# Predictions of a model fitted to DFT for possibly hypothetical materials (not first-principles results)

Within ML-r2SCAN, melt-quenched amorphous scandium yttrium germanium oxide (Sc₀.₅₈Y₀.₂₉Ge₀.₁₃O₁.₅₆₅) (remark: a learned potential made the glass) is found to have an estimated band gap including tail states of 4.02 eV.
A neutral vacant oxygen site (VO) in Ni₁₉Li₂Si₆O₃₂ (R3m) (at the O-rich extreme) was studied in ML-r2SCAN, where its E_f equals 4.82 eV.